Predictions of a model fitted to DFT for materials that may not exist (not simulated directly)

ScTc3O (Pm-3m, No. 221) was studied in ML-r2SCAN+rVV10, where its Fermi-level density of states equals 0.68 per eV per atom.
LaIr2Si2 (I4/mmm, No. 139) was studied in ML-GGA-PBEsol, where its Fermi-level density of states equals 0.408 per eV per atom.
Sr3Cu3As (C2/m, No. 12) was studied in ML-r²SCAN, where its Fermi-level density of states equals 0.405 per eV per atom.
La2YB4ICl (P21/c) was studied in ML-r2SCAN+D4, where its Fermi-level density of states equals 0.304 per eV per atom.
Within ML-r²SCAN, Sc9In3N2 (P-3m1, No. 164) is found to have a Fermi-level density of states of 0.65 per eV per atom.
Within ML-r²SCAN, Sr2Cu3Zn8Hf6 (F-43m, No. 216) is found to have a Fermi-level density of states of 0.562 per eV per atom.
ZrTa3Nb6Ga8Cu (P4/mmm, No. 123) was studied in ML-r²SCAN, where its Fermi-level density of states equals 0.393 per eV per atom.
Within ML-r2SCAN+rVV10, Li3Y3In8 (P3, No. 143) is found to have a Fermi-level density of states of 0.326 per eV per atom.
Sr3Ti5Ag4GeSb6 (P2/c) was studied in ML-r2SCAN+rVV10, where its Fermi-level density of states equals 0.283 per eV per atom.
BaCoIr2Ga4 (R-3m, No. 166) was studied in ML-r²SCAN, where its Fermi-level density of states equals 0.420 per eV per atom.
ZrVGeN (P-3m1, No. 164) was studied in ML-r²SCAN, where its Fermi-level density of states equals 0.434 per eV per atom.
La2Pt3CuP4 (P-4m2, No. 115) was studied in ML-r²SCAN, where its Fermi-level density of states equals 0.242 per eV per atom.